Surrogate-model predictions for materials that may not exist:

ML-r2SCAN gives a neutral vacant Y site (Vac(Y)) in YErCu₈Bi₂ (#143) (Y-rich growth conditions) a formation enthalpy of 2.7 eV.

ML-r2SCAN predicts that Co₈Si (#139) has a predicted electronic band gap of 0.0 eV.